LaGaTeO$_{6}$ in No. 151 by ML-HSE06 hybrid DFT -> reflectance below the gap 0.091
Ca$_{3}$Mg$_{9}$In$_{4}$Ag$_{4}$S$_{20}$ in No. 2 by ML-r2SCAN meta-GGA -> reflectance below the gap 0.162
GaVSe$_{2}$O$_{8}$ in No. 14 by ML-r2SCAN+U and HSE06 -> reflectance below the gap 0.095
Cu$_{2}$AsVO$_{7}$ in No. 8 by ML-HSE06 hybrid DFT -> reflectance below the gap 0.109
CuNd2NpO6 in P21/c by ML-HSE06 hybrid DFT -> reflectance below the gap 0.130
UTe5O16 in P2, #3 by ML-r2SCAN+U and HSE06 -> reflectance below the gap 0.120
K$_{8}$SnO$_{6}$ in No. 148 by ML-r2SCAN meta-GGA -> reflectance below the gap 0.069
Ca$_{5}$BaS$_{6}$ in No. 12 by ML-r2SCAN and r2SCAN+rVV10 -> reflectance below the gap 0.133